Crystal, Symmetry, System, Theory, Remark, Result
amorphous S91Mg9 oxide, -, -, ML-r²SCAN, a learned potential made the glass, per-atom formation energy -2.05 eV per atom
Hf₃Si₂ in contact with GaN(0001), -, -, ML-r2SCAN with HSE06 band edges, this method failed a lab check, n-type Schottky barrier height 0.37 eV
copper hafnium sulfide (CuHf₄S₈), "P3m1, #156", (0001) surface plane, ML-RPBE, -, energy of oxygen adsorption with the revised Perdew–Burke–Ernzerhof (RPBE) functional 0.79 eV
P2/c ZnWO4(010) on Pmc21 AlInN2(100) [wurtzite (11-20)], -, -, ML-r2SCAN+rVV10, this method failed a lab check, work of separation per unit area 2.06 J/m²